Machine-learning estimates.

When K2SnSi6O15 (#2) is calculated with ML-r2SCAN, the bulk modulus is 54 GPa.
We ran ML-HSE06 on a vacant N site (Va_N) in C8H4Cu2IN5 (#15) (remark: further charges may be stable) and found that its (0/+) charge transition level above the VBM is 0.45 eV.
When (BrOCl2)(PCl6) (#33) is calculated with ML-r2SCAN+rVV10, the shear elastic modulus is 4.37 GPa.
When the (101) surface of WP (P42mc) is calculated with ML-r2SCAN, the work function φ is 4.84 eV.
When bismuth cobaltite (#62) is calculated with ML-r2SCANh (remark: without LO-TO splitting), the highest-frequency Γ mode without LO–TO splitting is 609 cm-1.
When the interface between Ca(111) and Li2SiO3(100) is calculated with ML-r2SCAN+rVV10 (remark: this method failed a lab check), the ideal work of separation (W_sep) is 0.51 J/m2.
We ran ML-r2SCAN on RhIrPt (P3m1) and found that its bulk modulus is 307 GPa.
We ran ML-r2SCAN on the Sr2La4Bi3O4Te (100) surface (#123) and found that its work function φ is 2.81 eV.
We ran ML-r2SCAN on the Fr2TiTe3O12 (0001) surface (#166) (from the bulk band edges) and found that its ionisation energy is 5.48 eV.
When Ag8HgZn15Bi8O32 (#82) is calculated with ML-r2SCANh, the predicted Eg is 2.20 eV.
We ran ML-r2SCAN on Ca5Al2As6 (#55) and found that its hole effective mass mp* is 0.54 m_e.
We ran ML-PBE0 on Be10Si3O16 (P-4) and found that its E_f is -2.84 eV per atom.
We ran ML-HSE06+SOC on AlAs0.5625Sb0.4375/GaAs on GaSb(110) (remark: this method failed a lab check) and found that its conduction band offset of GaAs with respect to AlAs0.5625Sb0.4375 is -1.10 eV.
When BaCa17P4Se4S8 (#111) is calculated with ML-r2SCAN+rVV10, the E_f is -2.10 eV per atom.
We ran ML-r2SCAN+rVV10 on Li3Sb(110)/Cs2S3(110) (remark: this method failed a lab check) and found that its separation work is 0.49 J/m2.
We ran ML-r2SCAN on TlLi17Nb18O36 (#147) and found that its shear elastic modulus is 88 GPa.